Properties predicted by machine learning (not first-principles results):

formula, space group, system, functional, remark, result
InHoO3, "Pnma, No. 62", -, ML-HSEsol, without LO-TO splitting, highest-frequency Γ mode without LO–TO splitting 652 cm-1
cubic MgSe2(100) covered by orthorhombic Ta5B6(010), -, -, ML-r2SCAN+rVV10, this method failed a lab check, interfacial work of separation 2.2 J m⁻²
Mg2Zr3Sb10, P-62m, -, ML-r2SCAN+rVV10, -, intraband plasma frequency 3.0 eV
RhTi4N2, "Cmcm, No. 63", -, ML-PBEsol, -, ρ(300 K) 37 μΩ cm
LaAlInCoO6, P-1, -, ML-r2SCAN+rVV10, -, shear modulus 96 GPa
BeCdAgBS4(100), "I-4, No. 82", from the bulk band edges, ML-r2SCAN+rVV10, -, ionization potential (IP) 6.2 eV
"hexagonal Mg(0001) on tetragonal MgH2(110), lattice match 3", -, -, ML-r2SCAN+rVV10 with HSE06 band edges, this method failed a lab check, Schottky barrier Φn 1.3 eV
Ag3Fe2, "P63/mmc, No. 194", -, ML-r2SCAN, -, average linear thermal expansivity at T = 300 K 18 10⁻⁶/K
cryolite-type InNa3F6, -, point defect F_{i}, ML-r2SCAN with HSE06 band edges, further charges may be stable, (1+/0) CTL above the VBM 1.2 eV
CPSOF5(100), "Pnma, No. 62", -, ML-r2SCAN+rVV10, -, γ_surf 0.1 J m⁻²
Ca2Al6V2ZnAu, P-6m2, -, ML-r2SCAN, -, ρ(300 K) 55 μΩ cm
Y3Si6Ag6PoPd3, "I4/mmm, No. 139", -, ML-r2SCAN, -, bulk elastic modulus 106 GPa